Machine-learning estimates (not calculations):

Calculations on emplectite (BiCuS₂) with ML-r²SCAN yield a rigidity modulus of 25.8 GPa.